Approximate values: calculated results with some random noise added.

Note on a distrontium silicide (100)/indium antimonide (110) junction: valence offset (film less substrate) with approximate r2SCAN+rVV10 with HSE06 band edges is -0.55 eV.
For B migration by the interstitial mechanism in Ga2O3 (C2/m, β-phase, charge +3), the migration barrier (along [0 1 0]) at the approximate HSE06 hybrid DFT level of theory is about 1.4 eV.
Note that the approximate r2SCAN meta-GGA segregation energy at the deepest site for Cu-doped Mo at 400 K is about -1.29 eV.
The approximate HSE06 hybrid DFT value of the transition level below conduction band (-1/-2) for the Mg_Ga-Zn_Ga complex in beta-Ga2O3 (C2/m, no. 12) is about 2.55 eV.
Evaluating the lowest energy found relative to the nearest pair (charge -1, 4.33 Å apart) for the N_O-Si_Ge complex in rutile GeO2 with approximate r2SCAN meta-GGA gives about -0.24 eV.
For the Hf_Y-V_O complex in cubic O3Y2, we find the approximate r2SCAN meta-GGA binding energy (positive if they attract) (Hf_Y(0) + v_O(0) → Hf_Y–v_O(0)) to be 0.31 eV.
With the approximate HSE06 hybrid DFT functional, the binding energy (positive if they attract) (between neutral defects) for the Sn_In-V_In complex in bixbyite In2O3 works out to 1.09 eV.
According to approximate r2SCAN (VASP, cutoff ev: 450, mesh ang: 32), the segregation energy per defect for a Σ27(115) cobalt grain boundary with phosphorus replacing the host atom at the crowded site equals -0.56 eV.
